Approximate values from a learned model (not calculations):

With ML-r2SCAN, we obtain for Y4Au3Bi (P4/mmm) an interband ε2 (1 eV) of 26.2.
With ML-r2SCAN, we obtain for the barium indium silicide Ba3In4Si4 (Immm) an interband ε2 (1 eV) of 24.7.
With ML-r2SCAN, we obtain for Dy9Nb5Te5 (P4/n) an interband ε2 (1 eV) of 24.1.
With ML-r2SCAN, we obtain for Ir1 Pt1 Rh2 Zn2 Zr3 (P-62m) an interband ε2 (1 eV) of 35.5.
Calculations on intermetallic DyPdSn (P-62m) with ML-r2SCAN yield an interband ε2 (1 eV) of 24.3.
Calculations on intermetallic MoCo6Sn (P4/mmm) with ML-r2SCAN yield an interband ε2 (1 eV) of 53.2.
With ML-r2SCAN, we obtain for intermetallic Hf6NiZn2 (P-62m) an interband ε2 (1 eV) of 27.8.
With ML-r2SCAN, we obtain for La3 Nb3 Pd2 Rh2 V6 (R32) an interband ε2 (1 eV) of 52.4.
Calculations on B1 Ga2 N1 Zr4 (P-3m1) with ML-r2SCAN yield an interband ε2 (1 eV) of 25.7.
Calculations on the strontium palladium rhodium antimonide SrPdRhSb2 (I-4m2) with ML-r2SCAN+rVV10 yield an interband ε2 (1 eV) of 15.7.
Calculations on intermetallic Y8ZnAl2 (Immm) with ML-r2SCAN yield an interband ε2 (1 eV) of 33.9.
Calculations on intermetallic Tb3Ni13Ga2 (P6/mmm) with ML-r2SCAN yield an interband ε2 (1 eV) of 50.1.
With ML-r2SCAN, we obtain for intermetallic Pd5Ag4Au (P4/mmm) an interband ε2 (1 eV) of 17.7.
With ML-r2SCAN, we obtain for intermetallic EuHf2InAl (P3m1) an interband ε2 (1 eV) of 27.9.
Calculations on intermetallic RhRu5Zn6 (Cmmm) with ML-r2SCAN yield an interband ε2 (1 eV) of 28.2.
With ML-r2SCAN, we obtain for intermetallic Sr2Ag5In5 (Pmmm) an interband ε2 (1 eV) of 25.2.